# Properties predicted by machine learning for materials that may not exist (not simulated directly)

Au$_{14}$Y$_{6}$Cs (P4/mmm) by ML-DFT-r2SCAN => interband ε2 (3 eV) 8.5
AgRhCo$_{2}$Ti$_{2}$Si$_{2}$ (P$\bar{4}$m2) by ML-DFT-r2SCAN => interband ε2 (3 eV) 21.7
Co3BiTe (Pmc21) by ML-DFT-r2SCAN => interband ε2 (3 eV) 13.0
Ho3Ni2Sn3 (Cmcm) by ML-DFT-r2SCAN => interband ε2 (3 eV) 12.1